Every entry in this file is a machine-learned estimate of what the listed functional would return, not a calculated or measured result. Some random noise has been added.

Entry for an interface between PdTe and Si(111) containing the Nb interstitial (remark: an idealized interface): estimated r2SCAN bulk-to-interface segregation energy = -1.8 eV.
With the estimated HSE06 functional, the capture energy (drop in energy on adding one neutral interstitial to the neutral cluster) for germanium containing an extra Cr atom between lattice sites attached to the dopant-decorated vacancy Mg2V works out to 1.84 eV.
The value we adopt for the estimated r2SCAN relaxed separation energy per unit area of Ti(0001)/rock salt-type HfC(001) with B at 0.27 monolayer coverage between film and substrate (remark: not checked against measurements) is 3.3 J/m².
With exchange and correlation described by estimated HSE06, the binding energy for the first-neighbour pair formed by the Ca_In substitutional defect and a vacancy left by a missing Ga atom in In0.5Ga0.5As, with In and Ga in alternate (001) planes (the real alloy is mostly random) (remark: all defects neutral) is 0.9 eV.
The estimated r2SCAN data give the segregation energy for the Ni_i defect at the Pb (fcc)/Si(001) interface (remark: an idealized interface) as -0.76 eV.
What does estimated HSE06 give for the pair stabilization energy (energy saved by combining two neutral defects into a neutral complex) of Ge (Fd-3m) containing La occupying one Ge site and In occupying one Ge site as nearest neighbours? about 0.9 eV.
